Machine-learning estimates, not calculations

hafnium oxide (HfO<sub>2</sub>) (space group Pca2<sub>1</sub>), substitutional Be on the Hf site next to substitutional N on the O site; estimated hybrid DFT (HSE06); association energy for (Be<sub>Hf</sub>–N<sub>O</sub>)[+1] from Be<sub>Hf</sub>[-2] + N<sub>O</sub>[+3] (energy released on pairing) 3.19 eV
β-silicon nitride (space group P6<sub>3</sub>/m), substitutional Mg on the Si site next to a Na interstitial; estimated hybrid DFT (HSE06); association energy for (Mg<sub>Si</sub>–Na<sub>i</sub>)[-1] from Mg<sub>Si</sub>[-2] + Na<sub>i</sub>[+1] (energy released on pairing) 1.58 eV
monoclinic zirconia, O vacancy next to an O vacancy; ML-predicted hybrid DFT (HSE06); association energy for Fermi energy at the conduction band edge (energy released on pairing) 0.21 eV
aluminum nitride (AlN), substitutional Ba on the Al site next to substitutional Mn on the Al site; ML-predicted hybrid DFT (HSE06) (remark: shallow levels aren't counted); double acceptor level (-2/-1) above E<sub>v</sub> 3.27 eV
4H-SiC (space group P63mc), Ti on C's site next to interstitial vanadium (V, which isn't a vacancy); estimated hybrid DFT (HSE06); association energy for Fermi energy at the conduction band edge (energy released on pairing) 1.06 eV
wurtzite ZnO (space group P63mc), Cu on Zn's site next to interstitial O; ML-estimated hybrid DFT (HSE06) (remark: shallow levels aren't counted); acceptor level (-1/0) above E<sub>v</sub> 2.42 eV
α-Al2O3 (space group R-3c), Cl on O's site next to interstitial Li; ML-hybrid DFT (HSE06) (remark: shallow levels aren't counted); transition level (0/+2) above E<sub>v</sub> 6.92 eV
c-boron nitride, substitutional As on the B site next to substitutional Mo on the B site; ML-estimated hybrid DFT (HSE06); association energy for (As<sub>B</sub>–Mo<sub>B</sub>)[+3] from As<sub>B</sub>[+2] + Mo<sub>B</sub>[+1] (energy released on pairing) -1.15 eV
2H-tungsten diselenide, substitutional Cu on the W site next to substitutional Te on the Se site; estimated hybrid DFT (HSE06); association energy for Fermi energy at the conduction band edge (energy released on pairing) 0.04 eV
β-Ga2O3 (space group C2/m), Cu on Ga's site next to interstitial O; surrogate hybrid DFT (HSE06) (remark: shallow levels aren't counted); acceptor level (-1/0) above E<sub>v</sub> 2.21 eV
magnesium oxide (MgO), Mg vacancy next to a Mg vacancy; ML-hybrid DFT (HSE06); association energy for (V<sub>Mg</sub>–V<sub>Mg</sub>)[-4] from V<sub>Mg</sub>[-2] + V<sub>Mg</sub>[-2] (energy released on pairing) -1.57 eV
quartz-type germanium dioxide, substitutional Cd on the Ge site next to a H interstitial; surrogate hybrid DFT (HSE06) (remark: shallow levels aren't counted); donor level (0/+1) above E<sub>v</sub> 1.17 eV
α-quartz SiO2 (space group P3221), C on O's site next to interstitial O; ML-estimated hybrid DFT (HSE06) (remark: shallow levels aren't counted); acceptor level (-1/0) above E<sub>v</sub> 5.16 eV
gallium arsenide (GaAs), antisite As on the Ga sublattice next to a Na interstitial; surrogate hybrid DFT (HSE06); association energy for neutral pair from neutral constituents (energy released on pairing) 0.33 eV
anatase titanium dioxide (space group I4<sub>1</sub>/amd), substitutional K on the Ti site next to a H interstitial; ML-hybrid DFT (HSE06); association energy for Fermi energy at the conduction band edge (energy released on pairing) 0.49 eV
gallium nitride (GaN), substitutional Ca on the Ga site next to substitutional Ge on the Ga site; estimated hybrid DFT (HSE06) (remark: shallow levels aren't counted); donor level (0/+1) above E<sub>v</sub> 0.18 eV
diamond cubic Si (space group Fd-3m), Be on Si's site next to Pt on Si's site; ML-estimated hybrid DFT (HSE06) (remark: shallow levels aren't counted); double acceptor level (-2/-1) above E<sub>v</sub> 1.06 eV
rutile tin dioxide, Sn vacancy next to a Cu interstitial; ML-predicted hybrid DFT (HSE06) (remark: shallow levels aren't counted); triple acceptor level (-3/-2) above E<sub>v</sub> 2.83 eV
zinc blende Si<sub>0.5</sub>Ge<sub>0.5</sub>, substitutional K on the Ge site next to a K interstitial, ordered alloy structure; ML-predicted hybrid DFT (HSE06) (remark: shallow levels aren't counted); acceptor level (-1/0) below E<sub>c</sub> 0.46 eV
CaF2 (space group Fm-3m), Se migration by the vacancy mechanism, fluorite-type, on F's site, paired with a vacancy of F, charge 0; surrogate DFT (r2SCAN); migration barrier 2.34 eV
bixbyite In2O3 (space group Ia-3), B on In's site next to interstitial Mn; ML-estimated hybrid DFT (HSE06); association energy for (B<sub>In</sub>–Mn<sub>i</sub>)[+3] from B<sub>In</sub>[0] + Mn<sub>i</sub>[+3] (energy released on pairing) 1.49 eV
gallium phosphide (GaP), Ni<sub>i</sub> migration, 1+ charge state; ML-estimated DFT (r2SCAN); migration barrier 0.41 eV
germanium (Ge), substitutional Be next to substitutional N; ML-hybrid DFT (HSE06); association energy for (Be<sub>Ge</sub>–N<sub>Ge</sub>)[-1] from Be<sub>Ge</sub>[-2] + N<sub>Ge</sub>[+1] (energy released on pairing) 1.03 eV
ordered Hf<sub>0.5</sub>Zr<sub>0.5</sub>O<sub>2</sub> (space group Pc), substitutional Cd on the Hf site next to a Zr vacancy, ordered alloy structure; ML-hybrid DFT (HSE06) (remark: shallow levels aren't counted); transition level (-4/-3) above E<sub>v</sub> 2.15 eV
carbon (C) (space group Fd-3m), substitutional vanadium next to a vanadium interstitial; ML-predicted hybrid DFT (HSE06); association energy for (vanadium<sub>C</sub>–vanadium<sub>i</sub>)[+3] from vanadium<sub>C</sub>[+1] + vanadium<sub>i</sub>[+2] (energy released on pairing) -0.28 eV
disilicon dinitride oxide (Si<sub>2</sub>N<sub>2</sub>O) (space group Cmc2<sub>1</sub>), substitutional As on the Si site next to substitutional S on the N site; ML-hybrid DFT (HSE06); association energy for (As<sub>Si</sub>–S<sub>N</sub>)[+2] from As<sub>Si</sub>[+1] + S<sub>N</sub>[+1] (energy released on pairing) -0.89 eV
ZnTe (space group F-43m), O migration by the vacancy mechanism, zinc-blende, on Te's site, paired with a vacancy of Te, charge +2; ML-estimated DFT (r2SCAN); migration barrier 1.51 eV
A-lanthanum oxide, substitutional P on the O site next to an O vacancy; estimated hybrid DFT (HSE06); association energy for (P<sub>O</sub>–V<sub>O</sub>)[+1] from P<sub>O</sub>[-1] + V<sub>O</sub>[+2] (energy released on pairing) 1 eV
rhombohedral lanthanum aluminate, Be<sub>i</sub> migration, 2+ charge state; ML-predicted DFT (r2SCAN); migration barrier 1.39 eV
MoS2 (space group P63/mmc), Ta migration by the interstitial mechanism, bulk 2H, charge +2; ML-predicted DFT (r2SCAN); migration barrier 1.6 eV
ZnSe (space group F-43m), Re migration by the interstitial mechanism, zinc-blende, charge +1; ML-estimated hybrid DFT (HSE06); migration barrier 1.15 eV
hafnium silicate (HfSiO<sub>4</sub>) (space group I4<sub>1</sub>/amd), substitutional Cu on the Si site next to a Hf vacancy; ML-estimated hybrid DFT (HSE06); association energy for neutral pair from neutral constituents (energy released on pairing) 1.71 eV